# Machine-learning estimates for real and hypothetical materials (not simulated directly)

trigonal SrZr(BO$_{3}$)$_{2}$ (No. 163)
functional: ML-DFT (r2SCAN)
effective hole mass: 2.42 m₀